ML estimates (not first-principles results)

When Ag5AuZn2 [Pbam, no. 55] is calculated with ML-r2SCAN, the Im ε_inter at ħω = 3 eV is 4.5.